crystal, space group, system, theory, remark, result
Ca4SiAs4, P42/nmc, -, ML-r²SCAN+rVV10, -, electron effective mass 0.52 m0
CaIrF6, P21/m, -, ML-PBEsol+U, without LO-TO splitting, highest-frequency Γ mode without LO–TO splitting 639 1/cm
(31-1)-oriented Zr2Ti2C3 surface, C2/m, -, ML-r²SCAN, -, DFT-r2SCAN H2O adsorption energy -1.10 eV
HfNiF6, P-1, calculated at 300 K, ML-r²SCAN, -, lattice thermal conductivity κl in the absence of isotopic disorder 3.14 W/(m·K)